Machine-learning estimates, not calculations

* orthorhombic HfO₂ [Pca2₁, orthorhombic], Oᵢ–Nb_Hf pair: surrogate DFT-HSE06 association energy (Nb_Hf• + Oᵢ× ⇌ (Nb_Hf-Oᵢ)•, positive if bound) 0.05 eV